ML estimates for materials that may not exist (not simulated directly).

Formula & Symmetry & Method & 12 component of the elastic stiffness tensor in Voigt notation [GPa] \\
\hline
tetragonal Ir$_2$Pt$_5$Si$_2$Ti & No. 83 & ML-DFT (r2SCAN) & 208 \\
HoNi₄Tl & F-43m & ML-DFT (r2SCAN) & 120 \\
Sr3Ag2Pt4 & C2/m & ML-DFT (r2SCAN) & 64 \\
tetragonal ClF$_4$K & No. 140 & ML-DFT (r2SCAN) & 20 \\
monoclinic Cu$_7$InNi$_2$O$_{11}$ & No. 9 & ML-r2SCAN+U & 126 \\
orthorhombic CGaSi$_2$Y & No. 63 & ML-DFT (r2SCAN) & 57 \\
tetragonal CuGaNi$_6$ & No. 123 & ML-DFT (r2SCAN) & 173 \\
NbVCr4SiGe & Fm-3m & ML-DFT (r2SCAN) & 96 \\
hexagonal InPt$_8$Rh$_4$ & No. 194 & ML-DFT (r2SCAN) & 202 \\
Ta5PbB2 & I4/mcm & ML-DFT (r2SCAN) & 114 \\
K2CdRe4S4 & Ibam & ML-DFT (r2SCAN) & 24 \\
tetragonal NaNb$_4$O$_6$ & No. 123 & ML-DFT (r2SCAN) & 98 \\